Machine-learning estimates, not calculations

Within ML-predicted r2SCAN+rVV10, PtGe2(110) on top of Hf(0001) is found to have a work of separation (WoS) of 3.42 J m-2.

Within ML-predicted r2SCAN+rVV10, PdTe(10-10) on top of Bi2O2Te(112) (remark: this method failed a lab check: work of separation) is found to have a work of separation (WoS) of 0.45 J m-2.

Within ML-predicted r2SCAN+rVV10, FeNi3(111) on top of Hf2S(10-10) is found to have a work of separation (WoS) of 3.16 J m-2.

Within ML-predicted r2SCAN+rVV10, α-W(110) on top of PtAl(110) is found to have a work of separation (WoS) of 4.01 J m-2.

Within ML-predicted r2SCAN+rVV10, Cs2PtC2(10-10) on top of MgIn2S4(100) is found to have a work of separation (WoS) of 0.48 J m-2.

Within ML-predicted r2SCAN+rVV10, BaTiF6(10-10) on top of La2Hf2O7(110) is found to have a work of separation (WoS) of 0.73 J m-2.

Within ML-predicted r2SCAN+rVV10, Fm-3m Pt(111) on I4/mmm ZrAl3(001) is found to have a work of separation (WoS) of 5.11 J m-2.

Within ML-predicted r2SCAN+rVV10, PrHg(110) on top of TiW(110) [bcc (110)] is found to have a work of separation (WoS) of 2.58 J m-2.

V3Ge(100) on top of AgSbF6(100) was studied in ML-predicted r2SCAN+rVV10 (remark: this method failed a lab check: work of separation), where its work of separation (WoS) equals 2.04 J m-2.

CuAl(11-2) on top of Cu2ZnGeS4(110) was studied in ML-predicted r2SCAN+rVV10 (remark: this method failed a lab check: work of separation), where its work of separation (WoS) equals 1.21 J m-2.

the CuZn(110)/Na2O(111) interface was studied in ML-predicted r2SCAN+rVV10 (remark: this method failed a lab check: a work of adhesion's change between two substrates), where its interfacial cleavage energy equals 0.74 J m-2.

Within ML-predicted r2SCAN+rVV10, Mo5Si3(100) on top of YCu5(10-10) is found to have a work of separation (WoS) of 3.26 J m-2.

PtSi(011) on top of HfSi2(001) was studied in ML-predicted r2SCAN+rVV10, where its work of separation (WoS) equals 2.15 J m-2.

Within ML-predicted r2SCAN+rVV10, CuS(0001) on top of In(001) is found to have a work of separation (WoS) of 1.05 J m-2.

Pd4Se(001) on top of Ru4Si3(001) was studied in ML-predicted r2SCAN+rVV10, where its work of separation (WoS) equals 3.92 J m-2.

IrO2(100) on top of β-MoTe2(001) was studied in ML-predicted r2SCAN+rVV10, where its work of separation (WoS) equals 0.52 J m-2.